# Estimates from a network trained on simulations for materials that may not exist

With ML-r²SCAN, we obtain for W3Cr on amorphous Al2O3 (remark: a learned potential made the glass) an ideal work of separation with unrelaxed surfaces of 2.49 J/m^2.

Calculations on IrAl deposited on amorphous Al<sub>2</sub>O<sub>3</sub> with ML-r²SCAN (remark: a learned potential made the glass) yield an ideal work of separation with unrelaxed surfaces of 2.10 J/m^2.

Calculations on crystalline HfPtC2 on amorphous Al2O3 with 2 O/nm² between them with ML-r²SCAN (remark: a learned potential made the glass) yield an ideal work of separation with unrelaxed surfaces of 2.81 J/m^2.

With ML-r²SCAN, we obtain for Sr3Mo on amorphous Al2O3 (remark: a learned potential made the glass) an ideal work of separation with unrelaxed surfaces of 2.56 J/m^2.